# Learned estimates of DFT results for possibly hypothetical materials (not calculations)

We ran ML-r2SCAN+rVV10 on an orthorhombic Sn2S3(001)/tetragonal AgAlS2(101) junction and found that its d_min (film–substrate) is 2.4 Å.

When a cubic AlAs(110)/monoclinic Ba2ZnO3(001) junction is calculated with ML-r2SCAN+rVV10, the d_min (film–substrate) is 1.8 Å.

When F-43m CuCl(110) on P63/mmc Ru(10-11), fit 2 is calculated with ML-r2SCAN+rVV10, the d_min (film–substrate) is 2.4 Å.

When an anti-Ruddlesden-Popper Ca4P2O(001)/hexagonal CdS(11-20) junction is calculated with ML-r2SCAN+rVV10, the d_min (film–substrate) is 2.6 Å.

We ran ML-r2SCAN+rVV10 on F-43m BeS(110) on P-421m BaS3(100) and found that its d_min (film–substrate) is 2.1 Å.

We ran ML-r2SCAN+rVV10 on a cubic TiN(100)/tetragonal Co2B(101) junction and found that its d_min (film–substrate) is 1.9 Å.

When an α-Cr2O3(0001)/rhombohedral AgScO2(0001) junction is calculated with ML-r2SCAN+rVV10, the d_min (film–substrate) is 2.2 Å.

We ran ML-r2SCAN+rVV10 on an olivine-type Ca2GeO4(100)/ferroelectric orthorhombic ZrO2(100) junction, lattice match 3 and found that its d_min (film–substrate) is 2.1 Å.

We ran ML-r2SCAN+rVV10 on a trigonal Sc2C(0001)/cubic Ge(111) junction and found that its d_min (film–substrate) is 2.7 Å.

We ran ML-r2SCAN+rVV10 on a tetragonal AgLaOS(103)/orthorhombic SrSnO3(001) junction and found that its d_min (film–substrate) is 2.2 Å.

When Pnma SrCaSn(100) on R-3 MnTiO3(0001) is calculated with ML-r2SCAN+rVV10, the d_min (film–substrate) is 2.4 Å.

We ran ML-r2SCAN+rVV10 on a monoclinic Pd7Se2(001)/orthorhombic PbCl2(100) junction and found that its d_min (film–substrate) is 2.4 Å.